compound & symmetry & system & functional & remark & result \\
\hline
Ba6SnNb4O18 & No. 166 & hydrogen at an interstitial site (H_i) & ML-HSE06 & further charges may be stable & trap level E_t − E_v (+/0) 4.02 eV \\
Er2SiO4Se & No. 57 & neutral missing oxygen atom (v_O), O-rich & ML-r²SCAN & - & formation energy 6.11 eV \\
BaPdBi(0001) surface & No. 194 & - & ML-r2SCAN+rVV10 & - & electron work function 1.47 eV \\
Ni3InSn & No. 166 & - & ML-r²SCAN & - & incompressibility 134 GPa \\
MnSc2O4 & Imma & - & ML-HSE06, on the structure from r2SCAN & - & ion-clamped dielectric constant from the HSE06 hybrid functional 4.03 \\
Ag(LaF2)2(PF6) & No. 140 & - & ML-r2SCAN+rVV10 & - & E_form -3.49 eV atom⁻¹ \\
Cs3CoS3 & No. 2 & - & ML-r2SCAN+U and HSE06 & - & static dielectric constant ε_0 8.3 \\
ScNiIn2 & No. 63 & - & ML-r²SCAN & - & predicted band gap 0.00 eV \\
Nb2ZnAl7 & Amm2 & - & ML-PBEsol & - & shear elastic modulus 82 GPa \\
film of Mo3Ca on a-HfSiO4, with 2 O/nm² at the interface & - & - & ML-r²SCAN & a learned potential made the glass & rigid work of separation 2.18 J/m2 \\
Ag & No. 194 & Ga as a dilute alloying solute & ML-r²SCAN & - & solution energy relative to the elemental solute -0.06 eV \\
La2O3 & No. 164 & hafnium substitutional on lanthanum (Hf_La), in the growth that favours it most & ML-r2SCAN with HSE06 band edges & further charges may be stable & ΔH_f (E_F = E_VBM + E_g/2) -0.39 eV \\
LaAu4Ag(311) surface & No. 216 & - & ML-r²SCAN & - & surface energy 0.98 J/m2 \\
Zn0.5Cd0.5Se/In0.375Al0.625As0.375Sb0.625 (substrate: InP(001)) & - & - & ML-HSE06 + SOC & this method failed a lab check & valence band offset of the first layer with respect to the second layer -1.32 eV \\
AlSb/Al0.0625Ga0.9375Sb (substrate: InP(001)) & - & - & ML-HSE06 + SOC & this method failed a lab check & conduction band offset of the second layer with respect to the first layer 0.05 eV \\
a-SiO2-MgO (44 mol% MgO, balance SiO2) & - & - & ML-HSE06 & a learned potential made the glass & predicted electronic band gap taking tail states into account 5.43 eV \\
MnCrSrO6 & No. 141 & - & ML-r2SCAN+U and HSE06 & - & static dielectric constant ε_0 12.7 \\
CaMn2Zn2Rh & No. 129 & - & ML-r²SCAN & - & E_form -0.30 eV atom⁻¹ \\
P-31m Ta2N(10-10) on Fm-3m Rb2PbCl6(100) & - & - & ML-r2SCAN+rVV10 & this method failed a lab check & work of separation W_sep 1.52 J/m2 \\
K4SnGeP4 & P21/c & - & ML-r2SCAN+rVV10 & - & shear elastic modulus 12.0 GPa \\
CdZnPBr & P-42m & - & ML-r2SCAN+rVV10 & - & shear elastic modulus 14.4 GPa \\
CsAl3Sb2Te2 & P42/mmc & (100) surface & ML-r2SCAN+rVV10 & - & surface energy 0.50 J/m2 \\
a-As29Se33Te38 & - & - & ML-r2SCAN+rVV10 & a learned potential made the glass & ρ 5.02 g/cm^3 \\
La4GeAs2 & I-42d & - & ML-r2SCAN+rVV10 & - & ħω_p 1.87 eV \\